Calculated results with some random noise added

monoclinic HfO2, Ba at a site normally held by Hf paired with Sn at a site normally held by Hf at nearest-neighbour distance
functional: approximate HSE06
remark: the host may rearrange around Ba_Hf–Sn_Hf(0); the host may rearrange around Ba_Hf(0)
neutral-state association energy: 0.73 eV

wurtzite GaN in P63mc, Zn substituting for Ga beside C on the Ga site
functional: approximate HSE06
pair binding energy for a Fermi level at the conduction band's bottom: 0.56 eV